# Predictions of a model fitted to DFT for materials that may not exist

Calculations on a molybdenum-on-aluminum antisite (MoAl) in orthorhombic Al2Mo3O12 (at the defect's most favorable μ limit) with ML-r2SCAN with HSE06 band edges (remark: further charges may be stable) yield a formation energy ΔEf with the Fermi level at the center of the bandgap of 0.61 eV. With ML-r²SCAN, we obtain for ZnCr2AgAu28 intermetallic in Amm2 a formation enthalpy of -0.03 eV/atom. Calculations on Y migration by the vacancy mechanism in YGdO3 in Pnma (charge: 3, path: the easiest) with ML-r2SCAN on a learned potential's paths yield an activation energy for migration of 2.92 eV. Calculations on a (110) slab of HoMnFeSi2 (holmium manganese iron silicide) in Cccm with an ML model of the study of adsorption in HSE06 (starting from r2SCAN's structures) yield an E_ads(H) from HSE06 of -0.69 eV.